Estimates, from a fitted model

# ML-estimated static dielectric constant ε(0); ML-estimated volume per atom [Å³]; ML-estimated bandgap [eV]
Ca₃Sr₂Ta₄O₁₅ = 34.6 13.19 4.28
B0.15Bi0.85NbMn0.007P0.006O4.022 = 54 13.31 3.21
Na3TeHO4 = 7.5 14.01 4.13
Bi₀.₁₄Y₀.₈₆VO₄ = 13.7 13.54 3.29
Br₃Rh = 6.4 25.5 1.50
AgSbSiO = 14.7 20.0 1.12
Ba₂EuVO₆ = 20.1 15.93 3.16
Cu₁.₁₃Mn₀.₈₇O₂ = 12.7 11.09 1.44
Ti₀.₂Cr₀.₈Cl₂ = 6.3 23.0 2.33
Ca₂Nd₄MgTe₃O₁₀ = 16.9 16.97 2.46
Co₀.₈₉Fe₀.₁₁O = 15.1 9.81 2.82
PrSrO₃ (No. 62) = 26.4 15.72 4.10
Ba₃FeBr₂Cl₆ = 8.5 28.4 3.34
Sr₅K₂W₃O₁₅ = 17.6 14.87 3.88
Li2.8Sr0.2N = 10.3 12.13 2.18
Ba₂NbInSm₀.₀₀₂₉Pr₀.₀₃₃₁O₆.₀₅ = 30.3 14.31 3.65
PbZr₀.₂₂Ti₀.₇₈O₃ = 137 13.17 3.77
Ag₄Cu₃F₁₀ = 7.8 12.71 2.86
Ba₂TbTa₀.₉₅Nb₀.₀₅Ce₀.₀₁₈O₆.₀₄ = 35.7 15.25 4.17
Rb₃La(SbO₄)₂ = 11.4 18.09 3.94
KZn0.4Ba0.6VO4 = 10.9 15.55 3.51
BaPtF6 = 6.8 14.43 3.55
ClN₃ = 3.71 18.49 4.29
N0.73P0.27 = 6.3 11.74 3.86
AlPdSe₂ = 11.6 21.2 1.50
SrAgBr3 = 9.8 29.5 3.78
La₁.₈₄Nd₀.₁₆Ti₂O₇ (No. 227) = 57 12.51 3.57
EuCu₃(OH)₆F₃ (No. 164) = 8.1 9.84 3.22
PrY₃B₄O₁₂ = 12.3 11.52 6.40
Li₂Si₂S₅ = 6.6 20.9 4.35
YbSnTaS₆ = 23.8 22.1 1.28
MnN₂ = 12.2 10.95 1.89